Surrogate-model predictions

compound	system	method	result
4H-SiC	Cu on the Si site paired with a Si vacancy in charge state -1	ML-estimated HSE06	migration energy 4.1 eV
α-Al2O3	Sn on Al's site next to a vacancy of O	estimated HSE06	binding energy with pair and constituents neutral 2.37 eV
monoclinic HfO2	interstitial Cu next to interstitial H	ML-estimated HSE06	binding energy (positive if they attract) (Cu_i(-1) + H_i(-1) → Cu_i–H_i(-2)) 0.15 eV